Surrogate-model predictions for known or invented materials (not first-principles results):

When the radium copper osmium oxide RaCuOsO₅ (C2/c) is calculated with ML-r²SCAN, the estimated band gap with spin-orbit coupling is 0.00 eV.
We ran ML-r²SCAN on the lithium yttrium germanide Li₂Y₅Ge₆ (Cmcm) and found that its cohesive energy is 4.48 eV/atom.